Machine-learning estimates, not calculations

4H-carborundum (P6_3mc, #186), defect pair of a zinc-for-silicon substitution and a sulfur-for-carbon substitution by ML-hybrid DFT (HSE06) -> binding energy (positive if they attract) (Fermi level at the valence band's top) 1.35 eV
hafnium(IV) oxide (P2_1/c, #14), diffusion of interstitial silicon, monoclinic, q=0 by ML-predicted hybrid DFT (HSE06) -> migration barrier 2.31 eV